| Compound | Theory | Remark | Work of separation [J/m^2] |
|---|---|---|---|
| R-3m TlBiTe₂(10-14) covered by P4/mmm BaNb₄O₆(001) | ML-r²SCAN+rVV10 | this method failed a lab check | 0.81 |
| C222₁ BaNb₂O₆(010) covered by Pm-3m RuAl(100) | ML-r²SCAN+rVV10 | this method failed a lab check | 1.76 |
| Aem2 Ta₃S₂(010) covered by P4/mmm SrNb₄O₆(001) | ML-r²SCAN+rVV10 | this method failed a lab check | 0.91 |
| F-43m BeTe(110) covered by Pmn2₁ Cu₃AsS₄(010) | ML-r²SCAN+rVV10 | this method failed a lab check | 0.58 |
| Fd-3m Ge(110) covered by Pnma K₂SO₄(100) | ML-r²SCAN+rVV10 | this method failed a lab check | 0.27 |
| P6₃/mmc K₃As(10-10) covered by P6₃/mmc Tc(0001), coincidence cell 2 | ML-r²SCAN+rVV10 | this method failed a lab check | 1.01 |
| Im-3m W(100) covered by Cmcm YGe(010) | ML-r²SCAN+rVV10 | this method failed a lab check | 3.39 |
| P2₁3 FeSi(110) covered by Fm-3m Cu(111) | ML-r²SCAN+rVV10 | this method failed a lab check | 3.53 |
| P2₁ Te₂O₅(001) covered by P6₃/mmc Os(10-10) | ML-r²SCAN+rVV10 | this method failed a lab check | 2.03 |
| P4₂/mnm ZnF₂(100) covered by P6/mmm YSi₂(10-11) | ML-r²SCAN+rVV10 | this method failed a lab check | 0.90 |
| P63/m Ti3Se4(10-10) on F-43m GaP(110) | ML-r²SCAN+rVV10 | this method failed a lab check | 1.15 |
| Pm-3m LaMg(100) on Pm-3m ScRh3(110), fit 4 | ML-r²SCAN+rVV10 | this method failed a lab check | 4.15 |